Crystal & Space group & Theory & ε$_{2}$^inter(1.25 eV) \\
\hline
Ru$_{2}$Pt$_{5}$P$_{2}$ & P$\bar{1}$ & ML-r2SCAN & 38.7 \\
CsZr$_{3}$In$_{2}$Se$_{3}$ & P4/nmm & ML-r2SCAN & 9.9 \\
Fe$_{5}$Au$_{6}$Zn & Immm & ML-r2SCAN & 23.6 \\
Ca3Ni & Cmcm & ML-r2SCAN+rVV10 & 22.8 \\
Sc$_{8}$Rh$_{2}$H & Imm2 & ML-r2SCAN & 25.3 \\
YRuRhGe$_{2}$ & I$\bar{4}$m2 & ML-r2SCAN & 16.0 \\
ZrTi2Ga5 & P4/mbm & ML-r2SCAN+rVV10 & 26.1 \\
La$_{2}$PtGa$_{7}$ & P$\bar{4}$m2 & ML-r2SCAN & 38.2 \\
ZrTaNb$_{14}$ & Cmmm & ML-r2SCAN & 14.7 \\
Ni3Pd3Sn2 & Pmmm & ML-r2SCAN & 60 \\
BaSc2CaPd & P4/mmm & ML-r2SCAN & 22.2 \\
CaLa$_{2}$TiAs$_{4}$ & P2/m & ML-r2SCAN+rVV10 & 14.5 \\
Hf$_{4}$Mg$_{14}$ZrAu$_{12}$ & Ama2 & ML-r2SCAN & 39.7 \\
Hf2CIr3 & Cmmm & ML-r2SCAN & 18.8 \\
Ca$_{2}$AgSn & P2$_{1}$/m & ML-r2SCAN & 22.9 \\
Hf$_{2}$MnCo$_{2}$Ge$_{2}$Rh$_{4}$ & P$\bar{3}$m1 & ML-r2SCAN & 23.5 \\
Mg$_{2}$NbPd$_{3}$ & P4/mmm & ML-r2SCAN & 31.3 \\
Sc5DyGa4 & P4/mmm & ML-r2SCAN & 34.3 \\
Lu$_{3}$Mg$_{2}$Mn$_{60}$ & P$\bar{3}$ & ML-r2SCAN & 31.2 \\
ordered LaPd$_{2}$Sb$_{0.5}$As$_{1.5}$ & P$\bar{4}$m2 & ML-r2SCAN & 16.5 \\
PdCuAu$_{4}$ & C2/m & ML-r2SCAN & 12.1 \\
SbVSe$_{3}$ & P6$_{3}$/mmc & ML-r2SCAN & 10.7 \\
InGa$_{4}$Cu$_{3}$Ag$_{2}$Au$_{8}$ & P2/m & ML-r2SCAN & 31.7 \\
ordered V$_{2}$In$_{0.5}$Al$_{0.5}$ & P4/mmm & ML-r2SCAN & 22.9 \\